Task: estimate the ML-r²SCAN with HSE06 band edges result for the W5Si3/4H-SiC(0001) interface (remark: this method failed a lab check).
Answer: n-type barrier height 1.42 eV

Q: What does ML-r²SCAN with HSE06 band edges give for Mo2C on c-BN(001) (remark: this method failed a lab check)?
A: The n-type barrier height is 3.16 eV.

Task: estimate the ML-r²SCAN with HSE06 band edges result for the TaCr2/Si(001) interface, with F segregation (remark: this method failed a lab check).
Answer: n-type barrier height 0.52 eV

Q: What does ML-r²SCAN with HSE06 band edges give for the PdCu3/Ge(110) interface (remark: this method failed a lab check)?
A: The n-type barrier height is 0.56 eV.

Q: What does ML-r²SCAN with HSE06 band edges give for PtSn4 on GaSb(001) (remark: this method failed a lab check)?
A: The n-type barrier height is 0.40 eV.

Q: What does ML-r²SCAN with HSE06 band edges give for PdSn3 on Si(110), with segregated Ge (remark: this method failed a lab check)?
A: The n-type barrier height is 0.65 eV.

Task: estimate the ML-r²SCAN with HSE06 band edges result for the PdCoO2/3C-SiC(110) interface (remark: this method failed a lab check).
Answer: n-type barrier height 0.38 eV

Q: What does ML-r²SCAN with HSE06 band edges give for the Nb2Se3/CdTe(001) interface (remark: this method failed a lab check)?
A: The n-type barrier height is 0.63 eV.

Task: estimate the ML-r²SCAN with HSE06 band edges result for HfRh on InP(001) (remark: this method failed a lab check).
Answer: n-type barrier height 0.27 eV

Task: estimate the ML-r²SCAN with HSE06 band edges result for the EuSi2/Si(110) interface (remark: this method failed a lab check).
Answer: n-type barrier height 0.62 eV

Task: estimate the ML-r²SCAN with HSE06 band edges result for the ZrRu2/GaN(10-10) interface (remark: this method failed a lab check).
Answer: n-type barrier height 0.93 eV

Task: estimate the ML-r²SCAN with HSE06 band edges result for the AuCu3/Ga2AsSb(110) interface (remark: this method failed a lab check).
Answer: n-type barrier height 0.18 eV

Task: estimate the ML-r²SCAN with HSE06 band edges result for ZrB12 on Si(001), with segregated W (remark: this method failed a lab check).
Answer: n-type barrier height 0.38 eV

Q: What does ML-r²SCAN with HSE06 band edges give for the Al/ZnO(000-1) interface (remark: this method failed a lab check)?
A: The n-type barrier height is -0.35 eV.

Q: What does ML-r²SCAN with HSE06 band edges give for ZrOs on SiGe(001) (remark: this method failed a lab check)?
A: The n-type barrier height is 0.44 eV.

Task: estimate the ML-r²SCAN with HSE06 band edges result for the TaV2/AlGaAs2(001) interface (remark: this method failed a lab check).
Answer: n-type barrier height 0.95 eV